Estimates, from a fitted model

# ML-estimated bandgap [eV]; ML-estimated formation enthalpy [eV/atom]; ML-estimated volume per atom [Å³]
Sn2TeBr6 is 2.40 -0.69 35.1
BaKMnO3 is 1.64 -2.3 16.29
Al2O2.94Se0.06 is 7.39 -3.4 9.18
SCsGa is 2.41 -1.0 32.4
La3GaCuTe7 is 0.96 -1.3 31.0
Fe1.992Ta0.0034Re0.0011O3 is 2.16 -1.7 10.09
KRuO3 is 0.53 -1.4 14.07
MoS1.97N0.03 is 1.86 -1.0 17.72